Machine-learning estimates, not calculations

| formula | method | remark | work of separation [J/m²] |
|---|---|---|---|
| Os(0001) covered by ErMg(111) | estimated r²SCAN+rVV10 | - | 3.71 |
| P63mc AlN(11-20) on I-4 ZnGa2S4(100) | estimated r²SCAN+rVV10 | - | 0.58 |
| Pm-3m NbIr3(111) on P6/mmm SrAg5(0001) | estimated r²SCAN+rVV10 | - | 3.15 |
| TaSe3(10-1) covered by Rh2P(111) | estimated r²SCAN+rVV10 | - | 0.91 |
| CsBr(110) covered by Ta2C(10-10) | estimated r²SCAN+rVV10 | this method failed a lab check: work of separation | 0.77 |
| bcc W(110) covered by V3B4(110) | estimated r²SCAN+rVV10 | - | 5.19 |
| CsAu(110) covered by Fe3Al2Si4(010) | estimated r²SCAN+rVV10 | this method failed a lab check: work of separation | 1.34 |
| YGe(001) covered by TiAl3(001) | estimated r²SCAN+rVV10 | - | 2.23 |
| Hf3Te2(001) covered by PaAs(100) | estimated r²SCAN+rVV10 | - | 0.65 |
| LaAsTe(101) covered by Bi(01-15) | estimated r²SCAN+rVV10 | this method failed a lab check: work of separation | 0.52 |
| Nb(111) covered by LaRh2(111) | estimated r²SCAN+rVV10 | - | 3.47 |
| MoB(001) covered by Li(100) | estimated r²SCAN+rVV10 | - | 2.31 |
| SrSi6N8(100) covered by Ta4N5(001) | estimated r²SCAN+rVV10 | this method failed a lab check: work of separation | 2.37 |
| Y2BiO2(001) covered by TiAl3(101) | estimated r²SCAN+rVV10 | - | 2.3 |
| Nb3B2(111) covered by FeSn(10-10) | estimated r²SCAN+rVV10 | - | 3.77 |
| Pm-3m LaPd3(100) on Pm-3m YbIn(110) | estimated r²SCAN+rVV10 | - | 3.3 |